# Values estimated by a neural network for real and hypothetical materials (not calculations)

ML-HSE06 + spin-orbit coupling gives In0.5Al0.25Ga0.25As/GaAs0.5625Sb0.4375 on InP(110) (remark: this method failed a lab check) a CBO (GaAs0.5625Sb0.4375 relative to In0.5Al0.25Ga0.25As) of 0.15 eV.

ML-HSE06 + spin-orbit coupling gives the CdSeTe (Te fraction 0.6875)/AlPSb (Sb fraction 0.75) interface, (110) orientation, at the in-plane lattice constant of InAs (remark: this method failed a lab check) a CBO (AlP0.25Sb0.75 relative to CdSe0.3125Te0.6875) of 0.59 eV.

ML-HSE06 + spin-orbit coupling predicts that Ge/Al0.75Ga0.25As on GaAs(001) (remark: this method failed a lab check) has a CBO (Al0.75Ga0.25As relative to Ge) of 0.13 eV.

ML-HSE06 + spin-orbit coupling predicts that the AlGaAs (Al fraction 0.1875)/Al0.0625Ga0.9375As0.6875P0.3125 interface, (001) orientation, at the in-plane lattice constant of GaAs0.25P0.75 (remark: this method failed a lab check) has a CBO (Al0.0625Ga0.9375As0.6875P0.3125 relative to Al0.1875Ga0.8125As) of 0.06 eV.

ML-HSE06 + spin-orbit coupling predicts that the AlAsSb (Sb fraction 0.5625)/SiGe (Ge fraction 0.46875) interface, (110) orientation, at the in-plane lattice constant of GaAs (remark: this method failed a lab check) has a CBO (Si0.53125Ge0.46875 relative to AlAs0.4375Sb0.5625) of 0.19 eV.

ML-HSE06 + spin-orbit coupling gives the ZnS0.625Se0.125Te0.25/AlAsP (P fraction 0.1875) interface, (001) orientation, at the in-plane lattice constant of GaAs (remark: this method failed a lab check) a CBO (AlAs0.8125P0.1875 relative to ZnS0.625Se0.125Te0.25) of -0.02 eV.

ML-HSE06 + spin-orbit coupling predicts that the Ga0.875Al0.125As0.75Sb0.25/In0.6875Al0.3125As0.6875Sb0.3125 interface, (001) orientation, at the in-plane lattice constant of Al0.5Ga0.5Sb (remark: this method failed a lab check) has a CBO (In0.6875Al0.3125As0.6875Sb0.3125 relative to Ga0.875Al0.125As0.75Sb0.25) of 0.14 eV.

ML-HSE06 + spin-orbit coupling predicts that the AlGaAs (Al fraction 0.4375)/SiGe (Ge fraction 0.875) interface, (001) orientation, at the in-plane lattice constant of GaAs (remark: this method failed a lab check) has a CBO (Si0.125Ge0.875 relative to Al0.4375Ga0.5625As) of -0.28 eV.

ML-HSE06 + spin-orbit coupling gives Hg0.3125Zn0.6875S0.1875Se0.8125/AlAs0.5625Sb0.4375 on GaSb(110) (remark: this method failed a lab check) a CBO (AlAs0.5625Sb0.4375 relative to Hg0.3125Zn0.6875S0.1875Se0.8125) of 1.19 eV.

ML-HSE06 + spin-orbit coupling gives the Hg0.0625Zn0.9375S0.875Se0.125/AlPSb (Sb fraction 0.0625) interface, (001) orientation, at the in-plane lattice constant of ZnS0.5Se0.5 (remark: this method failed a lab check) a CBO (AlP0.9375Sb0.0625 relative to Hg0.0625Zn0.9375S0.875Se0.125) of -0.22 eV.

ML-HSE06 + spin-orbit coupling predicts that the MgSTe (Te fraction 0.6875)/CdMgSe (Cd fraction 0.3125) interface, (001) orientation, at the in-plane lattice constant of ZnTe (remark: this method failed a lab check) has a CBO (Cd0.3125Mg0.6875Se relative to MgS0.3125Te0.6875) of -0.76 eV.

ML-HSE06 + spin-orbit coupling predicts that the GaAsSb (Sb fraction 0.4375)/ZnMgSe (Zn fraction 0.3125) interface, (001) orientation, at the in-plane lattice constant of InP (remark: this method failed a lab check) has a CBO (Zn0.3125Mg0.6875Se relative to GaAs0.5625Sb0.4375) of 0.38 eV.

ML-HSE06 + spin-orbit coupling gives the SiSn (Sn fraction 0.125)/SiGe (Ge fraction 0.84375) interface, (110) orientation, at the in-plane lattice constant of Ge (remark: this method failed a lab check) a CBO (Si0.15625Ge0.84375 relative to Si0.875Sn0.125) of 0.30 eV.

ML-HSE06 + spin-orbit coupling predicts that the ZnCdS (Zn fraction 0.375)/ZnSe interface, (001) orientation, at the in-plane lattice constant of ZnS0.75Te0.25 (remark: this method failed a lab check) has a CBO (ZnSe relative to Zn0.375Cd0.625S) of 0.57 eV.

ML-HSE06 + spin-orbit coupling gives Al0.1875Ga0.8125P0.5625Sb0.4375/In0.6875Ga0.3125P on InAs(001) (remark: this method failed a lab check) a CBO (In0.6875Ga0.3125P relative to Al0.1875Ga0.8125P0.5625Sb0.4375) of -0.22 eV.

ML-HSE06 + spin-orbit coupling gives the SiGe (Ge fraction 0.40625)/Al0.25Ga0.75As0.75P0.25 interface, (001) orientation, at the in-plane lattice constant of GaAs (remark: this method failed a lab check) a CBO (Al0.25Ga0.75As0.75P0.25 relative to Si0.59375Ge0.40625) of 0.54 eV.